Output of a DFT surrogate for materials that may not exist (not simulated directly).

ML-RPBE gives the (102) facet of intermetallic Zr2Pd5Zn4 (No. 69) a RPBE ΔE_ads(*H) of -0.55 eV.
an ML model of the study of adsorption in HSE06+D4 (starting from r²SCAN's structures) predicts that the (11-2) facet of intermetallic PdPt7Zn2 (No. 12) has an E_ads of NH3 (HSE06+D4) of -1.32 eV.
an ML model of the study of adsorption in HSE06+D4 (starting from r²SCAN's structures) predicts that the (10-12) facet of intermetallic Zr2AlPt (No. 194) has a hydrogen adsorption energy E_ads at the HSE06-D4 level of -1.19 eV.
an ML model of the study of adsorption in HSE06 (starting from r²SCAN's structures) predicts that the (0001) facet of ordered Ge0.25Si0.75 (No. 166) has an adsorption energy E_ads of H at the HSE06 level of -0.64 eV.
an ML model of the study of adsorption in HSE06 (starting from r²SCAN's structures) predicts that the (201) facet of Re3Si2 (rhenium silicide) (No. 127) has an adsorption energy E_ads of H at the HSE06 level of -0.83 eV.
ML-RPBE predicts that the (010) facet of CrCoAs2 (chromium cobalt arsenide) (No. 31) has a CH3 adsorption energy (RPBE) of 0.72 eV.
ML-RPBE gives the (114) surface of NbNi3Pt4 (I4/mmm) a RPBE ΔE_ads(*H) of -0.41 eV.
ML-r2SCAN predicts that the (31-2) surface of HfNb5C6 (C2/m) has a hydrogen adsorption energy calculated with the r²SCAN functional of 0.06 eV.
an ML model of the study of adsorption in HSE06+D4 (starting from r²SCAN's structures) gives the (010) facet of Ti3O2N (No. 71) a hydrogen adsorption energy E_ads at the HSE06-D4 level of -0.20 eV.
an ML model of the study of adsorption in HSE06+D4 (starting from r²SCAN's structures) gives the (102) facet of Ba5Mn2Ni5Se2 (barium manganese nickel selenide) (No. 123) a nitrogen adsorption energy E_ads at the HSE06-D4 level of -0.99 eV.
an ML model of the study of adsorption in HSE06 (starting from r²SCAN+rVV10's structures) predicts that the (11-23) facet of Fr2PbNb6Cl18 (francium lead niobium chloride) (No. 148) has a CO adsorption energy (HSE06) of -0.34 eV.
an ML model of the study of adsorption in HSE06 (starting from r²SCAN's structures) gives the (01-15) facet of Cr3Si2Rh3Pb2W6 (No. 155) an adsorption energy E_ads of S at the HSE06 level of -2.64 eV.